Values estimated by a neural network for real and hypothetical materials

## Lu₃SrTh in Cmcm, No. 63
ML-r2SCAN results
interband imaginary permittivity ε″ at 2 eV: 19.1

## Na2CN2 in Pnnm
ML-r2SCAN+rVV10 results
mass per unit volume: 2.13 g/cm3

## Rh₃Hg₄AlFr₄F₂₄ in Imma, No. 74
ML-r2SCAN shifted to the HSE06 gap results
refractive index at a wavelength of 589 nm: 1.69

## Ga₂Sc₃ in R3m, No. 160
ML-r2SCAN results
imaginary part of the dielectric constant at a wavelength of 633 nm: 17.5

## SnLa₈Ba₇Po₄Te₈O₄₈ in R3̄, No. 148
ML-r2SCAN+U results
vib. free energy (600 K): -88 meV/atom

## YSiP4 in P21/m
ML-r2SCAN results
universal anisotropic index: 0.70

## Hg₂YRbSe₄ in I222, No. 23
ML-r2SCAN+rVV10 shifted to the HSE06 gap results
long-wavelength limit of the optical refractive index n∞: 2.47

## Sn₄Pd₅Mn₂Sc₄ in P4̄2m, No. 111
ML-r2SCAN results
magnitude of the spin polarisation of the Fermi-level density of states: 0.7 %

## NiLuCsO₃ in Cmcm, No. 63
ML-r2SCAN+U shifted to the HSE06 gap results
refractive index at a wavelength of 589 nm: 1.92

## ScIr2O6 in P-31m
ML-r2SCAN results
spontaneous magnetization: 0.105 T

## Sc4Ag2MnV in R-3m
ML-r2SCAN results
imaginary part of the dielectric constant at a wavelength of 633 nm: 11.8

## WNi₅Fe₆Al₄Mn₃ in Pmmm, No. 47
ML-r2SCAN results
Debye characteristic temperature: 471 K

## In₂CdTm₂P₄O in Cc, No. 9
ML-r2SCAN+rVV10 results
energy separation to the next conduction band: 0.19 eV

## AuRu₄La₂Sb₃ in P4̄m2, No. 115
ML-r2SCAN results
interband imaginary permittivity ε″ at 1 eV: 30.5

## huntite CaMg₃C₄O₁₂, at 300 K
ML-r2SCAN results
four-phonon share of heat-carrying phonon scattering in per cent: 25.1

## PdSc₂Si₃ in Fmmm, No. 69
ML-r2SCAN results
interband imaginary permittivity ε″ at 2 eV: 21.1